Machine-learning estimates (not first-principles results):

BeO2H2(001) [P212121] with a MoB(001) [I41/amd] overlayer
functional: ML-r2SCAN+rVV10 with HSE06 band edges
remark: this method failed a lab check
n-type Schottky barrier height: 2.49 eV

Fm-3m Al(110) on P-31m Li2ZrF6(10-11)
functional: ML-r2SCAN+rVV10 with HSE06 band edges
remark: this method failed a lab check
n-type Schottky barrier height: 1.04 eV

SrO(100) [Fm-3m] with a CuAl(11-2) [C2/m] overlayer, lattice match 2
functional: ML-r2SCAN+rVV10 with HSE06 band edges
remark: this method failed a lab check
n-type Schottky barrier height: 1.41 eV

SiC(110) [F-43m] with a Nb2Se(001) [C2/m] overlayer
functional: ML-r2SCAN+rVV10 with HSE06 band edges
remark: this method failed a lab check
n-type Schottky barrier height: 0.58 eV

TiNiSn(110) [F-43m] with a MgPd(100) [Pm-3m] overlayer, lattice match 2
functional: ML-r2SCAN+rVV10 with HSE06 band edges
remark: this method failed a lab check
n-type Schottky barrier height: 0.12 eV

Bi2O2Te(103) [I4/mmm] with a Na(110) [Im-3m] overlayer
functional: ML-r2SCAN+rVV10 with HSE06 band edges
remark: this method failed a lab check
n-type Schottky barrier height: -0.63 eV

ZnSe(110) [F-43m] with a ZrSi2(010) [Cmcm] overlayer
functional: ML-r2SCAN+rVV10 with HSE06 band edges
remark: this method failed a lab check
n-type Schottky barrier height: 0.76 eV

CaF2(111) [Fm-3m] with a TmIn3(100) [Pm-3m] overlayer, lattice match 2
functional: ML-r2SCAN+rVV10 with HSE06 band edges
remark: this method failed a lab check; 4f levels left out
n-type Schottky barrier height: 1.99 eV

CdTe(110) [F-43m] with a Ta(100) [Im-3m] overlayer
functional: ML-r2SCAN+rVV10 with HSE06 band edges
remark: this method failed a lab check
n-type Schottky barrier height: 0.07 eV

AlGa3N4(010) [Cm] [wurtzite (11-20)] with a Sn(110) [I41/amd] overlayer
functional: ML-r2SCAN+rVV10 with HSE06 band edges
remark: this method failed a lab check
n-type Schottky barrier height: 1.42 eV

BaGeF6(10-10) [R-3m] with a TaN(100) [Fm-3m] overlayer
functional: ML-r2SCAN+rVV10 with HSE06 band edges
remark: this method failed a lab check
n-type Schottky barrier height: 1.09 eV

DyCl3(001) [Cmcm] with a Fe(100) [Im-3m] overlayer
functional: ML-r2SCAN+rVV10 with HSE06 band edges
remark: this method failed a lab check; 4f levels left out
n-type Schottky barrier height: 0.45 eV

MgO(100) [Fm-3m] with a CrSb(10-10) [P63/mmc] overlayer
functional: ML-r2SCAN+rVV10 with HSE06 band edges
remark: this method failed a lab check
n-type Schottky barrier height: 4.69 eV

CoAl2O4(100) [Fd-3m] with a MoSi2(001) [I4/mmm] overlayer
functional: ML-r2SCAN+rVV10 with HSE06 band edges
remark: this method failed a lab check
n-type Schottky barrier height: 2.70 eV

CsHgF3(100) [Pm-3m] with an InTe(100) [Fm-3m] overlayer
functional: ML-r2SCAN+rVV10 with HSE06 band edges
remark: this method failed a lab check
n-type Schottky barrier height: 0.05 eV

Zn2SnO4(100) [Imma] [spinel (110)] with a Ni3P(101) [I-4] overlayer
functional: ML-r2SCAN+rVV10 with HSE06 band edges
remark: this method failed a lab check
n-type Schottky barrier height: 0.38 eV

NdPO4(010) [P21/c] with a Ru4Si3(001) [Pnma] overlayer
functional: ML-r2SCAN+rVV10 with HSE06 band edges
remark: this method failed a lab check; 4f levels left out
n-type Schottky barrier height: 3.21 eV

Nb2O5(100) [C2/c] with a Dy(10-10) [P63/mmc] overlayer
functional: ML-r2SCAN+rVV10 with HSE06 band edges
remark: this method failed a lab check; 4f levels left out
n-type Schottky barrier height: 0.24 eV

La2Zr2O7(110) [Fd-3m] with a GdSb(100) [Fm-3m] overlayer
functional: ML-r2SCAN+rVV10 with HSE06 band edges
remark: this method failed a lab check; 4f levels left out
n-type Schottky barrier height: 1.62 eV

P63/mmc Hf(10-10) on Fm-3m NaH(100)
functional: ML-r2SCAN+rVV10 with HSE06 band edges
remark: this method failed a lab check
n-type Schottky barrier height: 1.02 eV

MoS2(0001) [P63/mmc] with an IrSi(101) [Pnma] overlayer
functional: ML-r2SCAN+rVV10 with HSE06 band edges
remark: this method failed a lab check
n-type Schottky barrier height: 0.62 eV

ZnGeP2(110) [I-42d] with a Ni3P(100) [I-4] overlayer
functional: ML-r2SCAN+rVV10 with HSE06 band edges
remark: this method failed a lab check
n-type Schottky barrier height: 1.14 eV

Ag3AsSe3(11-20) [R3c] with a Zn(0001) [P63/mmc] overlayer
functional: ML-r2SCAN+rVV10 with HSE06 band edges
remark: this method failed a lab check
n-type Schottky barrier height: 0.87 eV

IrAs3(100) [Im-3] with a LaB6(111) [Pm-3m] overlayer
functional: ML-r2SCAN+rVV10 with HSE06 band edges
remark: this method failed a lab check
n-type Schottky barrier height: 1.04 eV